- C$_6$H$_8$BaN$_6$O$_8$ in P-1, (001) facet: ML-r2SCAN VBM depth below vacuum 6.86 eV
- ZnRbI$_3$ in Cmc2$_1$, (100) facet: ML-r²SCAN+rVV10 VBM depth below vacuum 6.32 eV
- BaNaP in P6$_3$/mmc, (0001) facet: ML-r²SCAN+rVV10 VBM depth below vacuum 2.31 eV
- AgInSnS4 in P4122, (001) surface: ML-r²SCAN+rVV10 VBM depth below vacuum 5.91 eV